Predictions of a model fitted to DFT for known or invented materials.

formula; theory; remark; interfacial work of separation [J/m2]
CuGaSe2(110) [I-42d] covered by SrCO3(001) [Pnma]; ML-r2SCAN+rVV10; this method failed a lab check; 0.53
AgSbF6(100) [Ia-3] covered by SiO2(100) [P41212]; ML-r2SCAN+rVV10; this method failed a lab check; 1.66
BiVO4(010) [C2/c] covered by BP(110) [F-43m]; ML-r2SCAN+rVV10; this method failed a lab check; 1.45
Ba2Nb5O9(001) [P4/mmm] covered by TiB(001) [Pnma]; ML-r2SCAN+rVV10; this method failed a lab check; 2.96
Fm-3m Au(111) on R-3m Y2Se3(0001); ML-r2SCAN+rVV10; this method failed a lab check; 0.49
TaP(101) [I41md] covered by NbAs2(20-1) [C2/m], fit 2; ML-r2SCAN+rVV10; this method failed a lab check; 2.36
Fm-3m Ir(111) on Fm-3m TiC(100); ML-r2SCAN+rVV10; this method failed a lab check; 3.83
Fddd Ag2SO4(011) on Pnma CaZrO3(100), fit 2; ML-r2SCAN+rVV10; this method failed a lab check; 1.29
BP(111)A [F-43m] covered by Ag2BaSnS4(010) [I222], fit 2; ML-r2SCAN+rVV10; this method failed a lab check; 1.53
BeSe(110) [F-43m] covered by YScO3(001) [Pnma]; ML-r2SCAN+rVV10; this method failed a lab check; 1.98
Mo2GaC(10-10) [P63/mmc] covered by Ti2O(0001) [P-3m1]; ML-r2SCAN+rVV10; this method failed a lab check; 3.84
Fm-3m Cu(110) on P4/nmm LaCuOS(001); ML-r2SCAN+rVV10; this method failed a lab check; 2.03